Estimates, from a fitted model

# ML-estimated band gap [eV]; ML-estimated static dielectric constant
Ba1.84Sr0.16YNbO6 = 3.8, 43.0
In3AgAs2Se2 = 0.50, 12.7
CuWS3F2 = 1.7, 10.3
MnNd(SO3)3 = 4.7, 8.8
NdGd3S6 [P21/m] = 2.2, 19.1
TmAg3Te3 = 0.56, 17.1
Cs2FeAgBr6 = 1.5, 9.5
Na2O3Ti = 4.2, 10.8
Ag2InAlCaS5 = 2.4, 12.0
Ba2As1.12Bi0.88Se5 = 1.2, 34.4
Ga0.37In0.63As0.28Sb0.72 = 0.32, 16.2
Sr2Ca2B4O10 = 6.3, 8.5
Cu1.9404O0.0196S = 2.2, 13.7
Cu2Ge2I2O5 = 2.2, 7.2
Sn2SbS1.01Se0.99I3 [Cmcm] = 1.5, 36.6
CdNaSbTe3 = 1.0, 28.0